These calculated values have been blurred a little, so none is exact.

If you need the binding energy E$_{b}$ (energy cost of separating the pair) for neutral pair from neutral constituents for the H$_\text{i}$–Te$_\text{Sb}$ complex in zinc-blende gallium antimonide (F$\bar{4}$3m, cubic) (remark: the host may rearrange around Te_Sb–H_i(0)), approximate HSE06 gives about 1.2 eV.
This section concerns diffusion of oxygen-site fluorine via oxygen vacancies in rhombohedral lithium tantalate (charge state +3) (remark: The guest and the vacancy have formal charges of one sign, so they may repel, and be kept together only by the definition), whose 3D migration energy barrier E$_{m}$ in approximate HSE06 is 0.71 eV.
Result for an interfacial Tl_Ge or Tl_Si defect in the Si$_{0.5}$Ge$_{0.5}$/Si(001) heterostructure (1.69·10¹⁴ at./cm²) (remark: the alloy is an ordered stand-in), approximate HSE06 level, ΔE$_{seg}$ (bulk Si → interface): about -0.37 eV.
Result for the Ti$_\text{Si}$–O$_\text{C}$ complex in 4H-silicon carbide, approximate HSE06 level, binding energy E$_{b}$ (energy cost of separating the pair) for neutral pair from neutral constituents: about 1.80 eV.
This section concerns the Ga$_\text{Mg}$–B$_\text{Mg}$ complex in cubic magnesia (MgO) (Fm$\bar{3}$m, cubic) (remark: B_Mg–Ga_Mg(-2) has rearranged away from the named sites), whose metastable (−2/−1) level's depth below the conduction band minimum in approximate HSE06 is 1.27 eV.
At the approximate r2SCAN level, the maximum E$_{saddle}$ among steps that move the dopant for Cl migration by the vacancy mechanism in SrTiO3 (I4/mcm, tetragonal, on O's site, paired with a vacancy of O, charge +3) (remark: The guest and the vacancy have formal charges of one sign, so they may repel, and be kept together only by the definition) is about 0.78 eV.
For the CBO (GaAs relative to In$_{0.3125}$Al$_{0.4375}$Ga$_{0.25}$P) for an In$_{0.3125}$Al$_{0.4375}$Ga$_{0.25}$P/GaAs heterostructure, (001) orientation, at the in-plane lattice constant of GaAs, the approximate HSE06 + spin-orbit coupling value is -0.1 eV.
The predicted upper bound to the energy barrier for migration in three dimensions for argon hopping between interstitial positions in 4H-silicon carbide (charge state 0) (remark: At the highest saddle the closed shell isn't the lowest electronic state), using approximate r2SCAN, is about 3.10 eV.
Here the binding energy E$_{b}$ (energy cost of separating the pair) for neutral pair from neutral constituents for the Mg$_\text{C}$–B$_\text{C}$ complex in diamond (carbon) is given by approximate HSE06 as about 3.15 eV.
The approximate r2SCAN number for the unrelaxed interfacial separation energy per unit area of crystalline HfNbN2 on amorphous HfO2 with 2 O/nm² between them (remark: a learned potential made the glass) is about 4.37 J/m2.
